monoclinic BeSb2 (space group P21/c)
functional: ML-DFT-HSE06
electronic part of the relative permittivity (εel): 12

Li6NbVO8 (space group I4/m)
functional: ML-DFT-r2SCAN
ε∞ (r2SCAN): 3.9

orthorhombic Sr11InP9 (space group Pbcn)
functional: ML-DFT-HSE06
electronic part of the relative permittivity (εel): 7.4

trigonal HfSnGeO6 (space group P-31m)
functional: ML-DFT-r2SCAN
ε∞ (r2SCAN): 4.2

monoclinic Ba3Tl2NiF10 (space group Pm)
functional: ML-DFT-r2SCAN
ε∞ (r2SCAN): 2.8

monoclinic Na2LiPaS4 (space group P2/m)
functional: ML-DFT-HSE06
electronic part of the relative permittivity (εel): 4.8

SrCu2GeS4 (space group Pmn21)
functional: ML-DFT-r2SCAN
ε∞ (r2SCAN): 6.7

tetragonal Y2Be2GeO7 (space group P-421m)
functional: ML-DFT-HSE06
electronic part of the relative permittivity (εel): 3.4

MgSc2O4 (space group P1)
functional: ML-r²SCANh
electronic part of the relative permittivity (εel): 3.7

CsPdF3 (space group Pm-3m)
functional: ML-r²SCAN and HSE06
electronic part of the relative permittivity (εel): 3.1

orthorhombic Cs7Rb2TlNi5F21 (space group Pbcm)
functional: ML-DFT-HSE06
electronic part of the relative permittivity (εel): 2.4

monoclinic ErMoO4F (space group P21/c)
functional: ML-DFT-HSE06
electronic part of the relative permittivity (εel): 3.3

monoclinic LiY(CN2)2 (space group P21/m)
functional: ML-DFT-r2SCAN
electronic part of the relative permittivity (εel): 3.7

tetragonal Na3MnO4 (space group I-42m)
functional: ML-r²SCAN+U and HSE06
electronic part of the relative permittivity (εel): 2.7

orthorhombic Ba3Sr4O7 (space group Immm)
functional: ML-DFT-HSE06
electronic part of the relative permittivity (εel): 3.5

tetragonal ordered Sr0.5Ca0.5SiF6 (space group P-42m)
functional: ML-DFT-r2SCAN
ε∞ (r2SCAN): 1.9

monoclinic La3SmCr4O12 (space group Pm)
functional: ML-r²SCAN+U and PBEsol+U
electronic part of the relative permittivity (εel): 5.9

tetragonal ordered ZnTe0.5S0.5 (space group P-4m2)
functional: ML-DFT-HSE06
electronic part of the relative permittivity (εel): 6.4

orthorhombic SnPbSe2 (space group Pmc21)
functional: ML-r²SCAN and r²SCAN+rVV10
electronic part of the relative permittivity (εel): 14

orthorhombic rubidium chromate (space group Pnma)
functional: ML-DFT-r2SCAN
electronic part of the relative permittivity (εel): 2.7

monoclinic MnBr2Cl (space group C2)
functional: ML-r²SCANh
electronic part of the relative permittivity (εel): 4.9

orthorhombic MgBe25Te26 (space group Pbcm)
functional: ML-DFT-r2SCAN
ε∞ (r2SCAN): 6.9

monoclinic Ce(TeO3)2 (space group P21/c)
functional: ML-DFT-r2SCAN
ε∞ (r2SCAN): 5.0

Na6Mo10O33 (space group P-1)
functional: ML-DFT-r2SCAN
electronic part of the relative permittivity (εel): 3.8